Neither calculated nor measured, every value below is a machine-learned model's estimate of what the named method would find. Some random noise has been added.

Applied to Zr on Si's site next to interstitial S in diamond cubic Si (Fd-3m), ML-estimated HSE06 gives the binding energy of the complex for neutral defects (energy cost of separating the pair) as about 2.4 eV.
Entry for an interface holding H impurities at 1.4e15 cm⁻² between W(110) and Ti<sub>2</sub>N(111) (remark: this method has passed no lab check, and failed one on pairs that react): ML-estimated r2SCAN+rVV10 relaxed separation work = 2.7 J m⁻².
The ML-estimated r2SCAN+rVV10 value of the film-substrate work of separation (including relaxation, with the impurity remaining on the surface where it is more stable) for the W(110)/NbB(010) boundary decorated with Cl at 0.42 monolayer coverage (remark: this method has passed no lab check, and failed one on pairs that react) is about 0.5 J m⁻².
As for a defect pair of gold in an interstitial position and substitutional tungsten on the titanium site in rutile TiO2, the Eb for neutral defects (> 0 is attractive) with ML-estimated HSE06 comes out at 0.3 eV.
As for Li on Si's site next to Sn on Ge's site in zinc-blende SiGe (F-43m, an ordered alloy), the binding energy (positive if they attract) (between neutral defects) with ML-estimated HSE06 comes out at 0.77 eV.
The dopant segregation energy obtained with ML-estimated r2SCAN for the S_i defect located at the Si(110)/EuSi<sub>2</sub> boundary (remark: an idealized interface) is -4.35 eV.
For an extra Cl atom between lattice sites where Zr<sub>2</sub>Si meets SiGe(110) (remark: an idealized interface), the ML-estimated r2SCAN bulk-to-interface transfer energy (dopant energy at the best interface site minus that in the semiconductor) is about -2.5 eV.
Using ML-estimated HSE06, we find that the binding energy Eb (neutral defects, positive if bound) for a nearest-neighbor Al_{i}–P_{Al} pair in corundum (Al2O3) is 2.3 eV.
For the relaxed interfacial work of separation of an overlayer of Cr(110) on Si<sub>2</sub>N<sub>2</sub>O(010) with 1.4e15 Si atoms per square centimetre at the buried interface (remark: not checked against measurements), ML-estimated r2SCAN yields 2.1 J m⁻².
For reference, the ML-estimated r2SCAN work of separation for a film of Ir(111) on Al-terminated Ti<sub>3</sub>AlC<sub>2</sub>(0001) with S at 0.44 monolayer coverage at the interface (remark: not checked against measurements) is 0.8 J m⁻².
Applied to the N_i defect at the interface of Si(111) with an overlayer of RhSn<sub>2</sub> (remark: an idealized interface), ML-estimated r2SCAN gives the energy of segregation (dopant at the optimal interface site minus dopant in the semiconductor) as about -2.4 eV.
[ML-estimated r2SCAN] The segregation energy (negative when the best interface site is more stable than a site inside the semiconductor) for vanadium at an interstitial site sitting between the W film and the SiGe(100) surface (remark: an idealized interface) is -3.0 eV.
As for an interface holding H at a coverage of 1/4 ML between Au(111) and baddeleyite-structured HfO<sub>2</sub>(-111) (remark: this method failed a lab check: a work of adhesion's change between two substrates), the relaxed work of separation (cost per unit area of detaching the film, with the impurity on the more favourable face) with ML-estimated r2SCAN+rVV10 comes out at about 0.84 J m⁻².
Here the dopant segregation energy (best interface site relative to the semiconductor interior, negative if the interface is preferred) for the S-on-Si substitution at the boundary between Si(111) and a film of Zn (remark: an idealized interface) is given by ML-estimated r2SCAN as -2.41 eV.
The entry for the Ga(010)/WSi<sub>2</sub>(001) boundary decorated with F at an areal density of 3.2 nm^-2 (remark: not checked against measurements) records the ML-estimated r2SCAN film-substrate work of separation (including relaxation, with the impurity remaining on the surface where it is more stable) as 1.0 J m⁻².
